largely disordered Co3Zr gate on a-ZrO2, interfacial oxygen 2 nm⁻² by ML-r2SCAN meta-GGA (remark: a learned potential made the glass; this method failed a lab check) => effective work function 3.9 eV